Estimates for ideal, clean interfaces

ML-r2SCAN+rVV10 predicts that Fm-3m AcH2(111) on Pm-3m Sr3SnO(100) has an ideal work of separation (W_sep) of 1.22 J/m². ML-r2SCAN+rVV10 gives cubic Ca (111) grown on cubic VIr3 (111) an ideal work of separation (W_sep) of 2.84 J/m². ML-r2SCAN+rVV10 predicts that cubic ZrRh3 (100) grown on cubic LaRu2 (100) has an ideal work of separation (W_sep) of 4.24 J/m². ML-r2SCAN+rVV10 predicts that tetragonal GeO2 (100) grown on trigonal MgAl2C2 (0001) has an ideal work of separation (W_sep) of 1.25 J/m². ML-r2SCAN+rVV10 predicts that hexagonal LaZn5 (11-21) grown on cubic CoGa (110) has an ideal work of separation (W_sep) of 2.53 J/m². ML-r2SCAN+rVV10 gives tetragonal BPO4 (100) grown on cubic KCl (100) an ideal work of separation (W_sep) of 0.21 J/m². ML-r2SCAN+rVV10 predicts that orthorhombic LaRh (001) grown on rhombohedral TlSbTe2 (0001) (remark: this method failed a lab check: work of separation) has an ideal work of separation (W_sep) of 1.16 J/m². ML-r2SCAN+rVV10 predicts that P213 PdGa(110) on P21/m ZrTe3(001) has an ideal work of separation (W_sep) of 1.14 J/m². ML-r2SCAN+rVV10 predicts that orthorhombic TaIrTe4 (001) grown on cubic YbHg (100) has an ideal work of separation (W_sep) of 1.52 J/m². ML-r2SCAN+rVV10 predicts that tetragonal BaMoO4 (112) grown on cubic MgIn2S4 (100) has an ideal work of separation (W_sep) of 0.53 J/m². ML-r2SCAN+rVV10 predicts that cubic Ir (110) grown on hexagonal CuScO2 (11-22) (remark: this method failed a lab check: work of separation) has an ideal work of separation (W_sep) of 2.64 J/m². ML-r2SCAN+rVV10 gives cubic HoRh (110) grown on cubic Ta3Al2C (100) an ideal work of separation (W_sep) of 3.54 J/m². ML-r2SCAN+rVV10 gives the Ti (0001)–ZrO2 (001) (tetragonal zirconia structure) interface (remark: this method failed a lab check: a work of adhesion's change between two substrates) a separation work of 3.42 J/m². ML-r2SCAN+rVV10 gives tetragonal VNi3 (001) grown on cubic PaAs (100) an ideal work of separation (W_sep) of 3.59 J/m². ML-r2SCAN+rVV10 predicts that tetragonal BaNb4O6 (100) grown on orthorhombic ScSi (111) has an ideal work of separation (W_sep) of 2.49 J/m². ML-r2SCAN+rVV10 predicts that rhombohedral Ca2AsI (10-11) grown on rhombohedral Ca2PI (0001) has an ideal work of separation (W_sep) of 0.34 J/m². ML-r2SCAN+rVV10 gives tetragonal BaNb7O9 (001) grown on cubic InSb (100) (remark: this method failed a lab check: work of separation) an ideal work of separation (W_sep) of 0.81 J/m². ML-r2SCAN+rVV10 predicts that orthorhombic Ca3Ti2O7 (100) grown on cubic Ge (110) has an ideal work of separation (W_sep) of 0.68 J/m². ML-r2SCAN+rVV10 predicts that rhombohedral CaCN2 (01-12) grown on tetragonal SrTiN2 (001) has an ideal work of separation (W_sep) of 0.57 J/m². ML-r2SCAN+rVV10 predicts that hexagonal Sr (10-10) grown on tetragonal CaWO4 (112) (remark: this method failed a lab check: work of separation) has an ideal work of separation (W_sep) of 0.85 J/m². ML-r2SCAN+rVV10 gives the Zr (0001)–TiAl-terminated Ti3AlC (001) (antiperovskite type) interface (remark: this method has passed no lab check, and failed one on pairs that react) a separation work of 3.52 J/m². ML-r2SCAN+rVV10 predicts that hexagonal Y5Ge3 (10-10) grown on hexagonal HfB2 (10-11) has an ideal work of separation (W_sep) of 3.23 J/m². ML-r2SCAN+rVV10 gives tetragonal Mo3B2 (201) grown on tetragonal InGaSb2 (112) [zincblende (110)] (remark: this method failed a lab check: work of separation) an ideal work of separation (W_sep) of 2.12 J/m². ML-r2SCAN+rVV10 gives cubic NbRh3 (100) grown on cubic TbMg (110) an ideal work of separation (W_sep) of 3.95 J/m².